Machine-learning estimates, not calculations

ML-estimated HSE06 predicts that a complex of substitutional S on the O sublattice and interstitial Ni in bixbyite Y2O3 (remark: shallow levels aren't counted) has a +4/+2 ionization level above the VBM of 1.03 eV.